* Ir(001) on LiCl(001) (rock salt structure): ML-r²SCAN+rVV10 with HSE06 band edges n-type barrier height 4.2 eV